Surrogate-model predictions

CuScO2(10-10)/SrCN2(01-12) | estimated r2SCAN+rVV10 | separation work 0.66 J m⁻²
Pa-3 PdAs2(110) on Fm-3m VH2(110) | estimated r2SCAN+rVV10 | separation work 2.05 J m⁻²